Surrogate-model predictions

[estimated HSE06] wurtzite ZnO, aluminum atom occupying a zinc site paired with titanium substituting for zinc: complex binding energy, Al_Zn(+1) + Ti_Zn(+2) → Al_Zn–Ti_Zn(+3) = -0.92 eV
[ML-predicted HSE06] bixbyite In2O3, Ca on In's site next to N on O's site: energy gain upon Ca_In(-1) + N_O(+4) → Ca_In–N_O(+3) = 1.99 eV
[estimated HSE06] diamond cubic Si, Cl_Si-Co_Si complex (remark: shallow levels aren't counted): thermodynamic charge transition level (+1/0) from the valence band = 0.82 eV
[surrogate HSE06] zinc-blende GaP, Sn on the Ga site paired with a V_P vacancy: energy lowering upon pairing, Sn_Ga(+1) + v_P(+1) → Sn_Ga–v_P(+2) = 0.5 eV
[ML-estimated r2SCAN] MgO, +1 state of interstitially diffusing P, rock-salt: energy barrier for diffusion (excluding formation) = 1.35 eV
[ML-HSE06] wurtzite GaN, complex of the N interstitial and W at a site normally held by Ga at nearest-neighbour separation (remark: shallow levels aren't counted): E_C − ε(+3/+2) = 2.86 eV
[ML-predicted HSE06] 2H-MoS2, interstitial Cr next to interstitial Mn: binding energy, neutral complex from neutral partners = 0.77 eV
[ML-estimated r2SCAN] GeO2, N in interstitial configuration, q = -3, α-quartz: hopping barrier for long-range diffusion = 1.62 eV
[ML-estimated hybrid DFT (HSE06)] 4H-SiC (P63mc), Sn on C's site next to interstitial vanadium (V, which isn't a vacancy): association energy ((Sn_C–vanadium_i) (q = -1) from Sn_C (q = 0) + vanadium_i (q = -1), positive if bound) = 0.57 eV
[ML-HSE06] baddeleyite-type HfO2, C on the O sublattice paired with a single Fe atom replacing Hf at nearest-neighbour distance: pair binding energy (C_O(+1) + Fe_Hf(-1) → C_O–Fe_Hf(0)) = 2.11 eV
[estimated HSE06] InGaZnO4 (P2/m), P on In's site next to Si on Zn's site, an ordered alloy (remark: shallow levels aren't counted): thermodynamic +4/+2 level above the valence band = 2.3 eV
[ML-predicted HSE06] bulk hexagonal BN, complex of Y on the B sublattice and one Be atom in place of a host B atom at nearest-neighbour separation: defect-pair binding energy for Be_B(-1) + Y_B(+1) → Be_B–Y_B(0) = 1.55 eV
[ML-predicted HSE06] monoclinic ZrO2, Sb_Zr-C_i complex (remark: shallow levels aren't counted): +3/+1 charge-state transition energy above the VBM = 2.74 eV
[ML-HSE06] β-Ga2O3, C on the O sublattice adjacent to O substituting for Ga: defect-pair binding energy for C_O(0) + O_Ga(+1) → C_O–O_Ga(+1) = 4.96 eV
[estimated HSE06] diamond (C), complex of an interstitial Li atom and Pt on the C sublattice at nearest-neighbour separation (remark: shallow levels aren't counted): E(0/-1) − E_VBM = 3.21 eV
[estimated HSE06] 2H-WSe2, vacancy of W next to interstitial Be (remark: shallow levels aren't counted): 0/-1 charge-state transition energy above the VBM = 0.62 eV